Approximate values from a learned model for materials that may not exist:

With ML-DFT (r2SCAN), we obtain for PdBi2 (Pnnm) a modulus of rigidity (G) of 22.2 GPa.

With ML-DFT (r2SCAN), we obtain for Ge5S2O3 (C222) a modulus of rigidity (G) of 14.9 GPa.

With ML-DFT (r2SCAN), we obtain for Ca4La2Cu3Sn2As4 (Cmm2) a modulus of rigidity (G) of 36.3 GPa.

With ML-DFT (r2SCAN), we obtain for Sc17PMo3O36 (P1) a modulus of rigidity (G) of 77 GPa.

Calculations on Ca7Zn6GaSn7Au33 (F-43m) with ML-DFT (r2SCAN) yield a modulus of rigidity (G) of 23.1 GPa.

With ML-DFT (PBEsol), we obtain for AlMo4N5 (I4/mmm) a modulus of rigidity (G) of 183 GPa.

With ML-DFT (r2SCAN), we obtain for Sr3Mg2Ir3In (Amm2) a modulus of rigidity (G) of 32.0 GPa.

Calculations on Mg4Cu3Si2 (P312) with ML-DFT (r2SCAN) yield a modulus of rigidity (G) of 44.8 GPa.

With ML-DFT (r2SCAN), we obtain for Lu4Hf6B10As5 (R-3m) a modulus of rigidity (G) of 132 GPa.

Calculations on Ba2La5Pt4As5S2 (I-4m2) with ML-DFT (r2SCAN) yield a modulus of rigidity (G) of 37.4 GPa.

With ML-r2SCAN+D4, we obtain for Ga2AlTe3 (C2/m) a modulus of rigidity (G) of 12.7 GPa.

Calculations on Al5VPt2 (P-4m2) with ML-DFT (r2SCAN) yield a modulus of rigidity (G) of 83 GPa.

With ML-DFT (r2SCAN), we obtain for PdCuZn4 (C2/m) a modulus of rigidity (G) of 36.2 GPa.

Calculations on La3CuZn (C2/m) with ML-r2SCAN+rVV10 yield a modulus of rigidity (G) of 15.5 GPa.

Calculations on Y10Sb3Se7 (C2/m) with ML-r2SCAN+rVV10 yield a modulus of rigidity (G) of 42.2 GPa.

With ML-DFT (r2SCAN), we obtain for Th5InS4 (I4/m) a modulus of rigidity (G) of 39.8 GPa.

With ML-DFT (r2SCAN), we obtain for NaAl2Tl (P2) a modulus of rigidity (G) of 17.9 GPa.

Calculations on Hf2ZrIr (P4/mmm) with ML-DFT (r2SCAN) yield a modulus of rigidity (G) of 60 GPa.

Calculations on HfCu2 (Fd-3m) with ML-DFT (r2SCAN) yield a modulus of rigidity (G) of 65 GPa.

Calculations on NiCo5Te12 (C2/m) with ML-r2SCAN+rVV10 yield a modulus of rigidity (G) of 21.4 GPa.

Calculations on Pt2Be2Zn (Im-3) with ML-DFT (r2SCAN) yield a modulus of rigidity (G) of 63 GPa.

Calculations on FeNi2Pt2 (Cmmm) with ML-DFT (r2SCAN) yield a modulus of rigidity (G) of 91 GPa.

With ML-DFT (r2SCAN), we obtain for Li6Mo10O33 (Fdd2) a modulus of rigidity (G) of 20.1 GPa.

With ML-DFT (r2SCAN), we obtain for Ga2Al2Hf3Sn2O16 (C2/m) a modulus of rigidity (G) of 86 GPa.

With ML-r2SCAN+U, we obtain for Ni3SbMoO10 (P3_121) a modulus of rigidity (G) of 48.8 GPa.

Calculations on Ra2MgTeO6 (Fm-3m) with ML-DFT (r2SCAN) yield a modulus of rigidity (G) of 76 GPa.

With ML-DFT (r2SCAN), we obtain for Ti10Ga3Fe3Co12Pt2 (P-6m2) a modulus of rigidity (G) of 88 GPa.

With ML-DFT (r2SCAN), we obtain for Y2RhSi3 (I-4m2) a modulus of rigidity (G) of 66 GPa.

Calculations on RbZnAlAs2 (Cmme) with ML-r2SCAN+rVV10 yield a modulus of rigidity (G) of 21.2 GPa.

With ML-r2SCAN+U+rVV10, we obtain for CsPtI3 (Pbcn) a modulus of rigidity (G) of 5.4 GPa.

Calculations on MgSc6As4Rh8 (R3m) with ML-DFT (r2SCAN) yield a modulus of rigidity (G) of 63 GPa.

With ML-r2SCAN+rVV10, we obtain for BaSrMgSe3 (Pnma) a modulus of rigidity (G) of 23.1 GPa.